Cr$_2$SrPb$_2$O$_6$ (space group I4/mmm); ML-r2SCAN+U; m$_e$* in the ab plane: 0.61 m_e
RbNaHfBr6 (space group P-31c); ML-r2SCAN+rVV10; m$_e$* in the ab plane: 9.0 m_e
VPtCrO$_6$ (space group P4$_2$nm); ML-r2SCAN+U; m$_e$* in the ab plane: 1.56 m_e
PdCs$_8$I$_6$ (space group I4/mmm); ML-r2SCAN+rVV10; m$_e$* in the ab plane: 0.97 m_e
ScCoSO$_6$ (space group P4$_2$nm); ML-r2SCAN+U; m$_e$* in the ab plane: 1.63 m_e
GaSc$_3$K$_4$O$_8$ (space group R-3m); ML-r2SCAN; m$_e$* in the ab plane: 0.60 m_e
RbSrVCl6 (space group P312); ML-r2SCAN+U+rVV10; m$_e$* in the ab plane: 15.9 m_e
NiHgO$_2$ (space group R-3m); ML-r2SCAN+U; m$_e$* in the ab plane: 0.56 m_e
OH$_4$AgTaS$_4$ (space group I-4); ML-r2SCAN+rVV10; m$_e$* in the ab plane: 1.85 m_e
PdAgNaCl$_6$ (space group P312); ML-r2SCAN+rVV10; m$_e$* in the ab plane: 2.88 m_e
RaReH9 (space group P63/mmc); ML-r2SCAN; m$_e$* in the ab plane: 1.44 m_e
Cs9Ag3Ge2Mo6S26 (space group P-3m1); ML-r2SCAN+rVV10; m$_e$* in the ab plane: 4.5 m_e